These calculated values have been blurred a little, so none is exact.

The approximate r2SCAN functional places the partition energy (inside Ge less inside Si0.25Ge0.75) for substitutional Mg on Ge or Si sites at the Ge/Si₀.₂₅Ge₀.₇₅(001) interface (incorporated dose: 1.59x10^14 at/cm2) (remark: the alloy is an ordered stand-in) at -0.18 eV.
Q: What is the approximate r²SCAN (VASP, on a learned potential's structure, cutoff ev: 450, mesh ang: 32, semicore: True) segregation energy per defect for Rh Σ11(332) GB (structure II) + S_i (site 1, 2× cell)? A: -2.8 eV.
Our approximate r²SCAN (Ansatz, on a learned potential's structure, cutoff ev: 650, mesh ang: 48) estimate of the segregation energy per defect for a Σ = 3 (112) boundary in molybdenum with one O_Mo per 2× cell at the site of large free volume is about -0.5 eV.
Next is a (101̄1) grain boundary in Ru with interstitial S at site 1 and substitutional S at the tight site, where approximate r²SCAN (Ansatz, relaxing) puts the segregation energy per defect at about -1.69 eV.
With approximate PBE0, the metastable transition level above valence band (+1/0) for a Zr-on-La substitution adjacent to an O monovacancy in A-La₂O₃ is 5.71 eV.
The value we adopt for the approximate HSE06 metastable transition level below conduction band (-1/-2) of an Al-on-Zn substitution adjacent to a Cl-on-Te substitution in zinc-blende ZnTe (remark: Al_Zn–Cl_Te(-2) can rearrange into a lower defect; the host may rearrange around Al_Zn–Cl_Te(-2); Al_Zn–Cl_Te can rearrange into a lower defect) is 0.3 eV.
In approximate HSE06 + SOC, the hole barrier from the first layer into the second associated with the junction between Al₀.₅₆₂₅Ga₀.₄₃₇₅As₀.₇₅P₀.₂₅ and In₀.₁₈₇₅Al₀.₁₂₅Ga₀.₆₈₇₅P on a (110) GaAs substrate is 0.09 eV.
The approximate HSE06 result for the binding energy (positive if they attract) (between neutral defects) of an O-on-N substitution adjacent to a N monovacancy in wurtzite GaN is 0.73 eV.
Note that the approximate r²SCAN+rVV10 work of separation for Pm3̄m PrCd(110) on top of R3̄c Ti₂O₃(011̄2) is about 1.2 J/m².
